Compound; Space group; Method; Remark; Result
junction between CaTiO₃ and Na₀.₅Ag₀.₅Nb₀.₂₅Sb₀.₇₅O₃ on a (001) KTaO₃ substrate; -; an ML model of a dielectric-dependent hybrid+SOC; this method failed a lab check; Ec(second layer) - Ec(first layer) -0.87 eV
Zn₂Be₅Te₇; #86; ML-r2SCAN+rVV10; -; hole effective mass mp* 0.55 m0
Pb3W on amorphous HfO2; -; ML-r2SCAN meta-GGA; a learned potential made the glass; unrelaxed work of separation 0.30 J/m^2
YPdB; Pnma; ML-r2SCAN meta-GGA; -; estimated VBM–CBM gap 0.00 eV
a-Se₀.₆₅Si₀.₁₉As₀.₁₆; -; ML-r2SCAN+D3; a learned potential made the glass; formation energy -0.24 eV per atom
rhombohedral Ba₂NF(0001)/hexagonal In₂Se₃(101̄0) junction; -; ML-r2SCAN+rVV10 with HSE06 band edges; -; Ev(film) - Ev(substrate) 1.21 eV
YCoSi3; I4mm; ML-r2SCAN meta-GGA; -; E_f -0.63 eV per atom
Co5GaAl4; P4/mmm; ML-r2SCAN meta-GGA; -; shear modulus of elasticity 126 GPa